Values estimated by a neural network for materials that may not exist

When P6422 TaSi2(10-10) on Fm-3m HfO2(110) is calculated with ML-r²SCAN+rVV10 (remark: this method failed a lab check), the work of separation is 2.21 J/m^2. When the IrO2 (100)/CoGa (110) interface, fit 2 is calculated with ML-r²SCAN+rVV10 (remark: this method failed a lab check), the work of separation is 2.67 J/m^2. When the CdTe (100)/WSi2 (101) interface, fit 2 is calculated with ML-r²SCAN+rVV10 (remark: this method failed a lab check), the work of separation is 1.27 J/m^2. We ran ML-r²SCAN+rVV10 on Pa-3 PdAs2(100) on P21/m Ta2Se3(10-1) (remark: this method failed a lab check) and found that its work of separation is 0.50 J/m^2.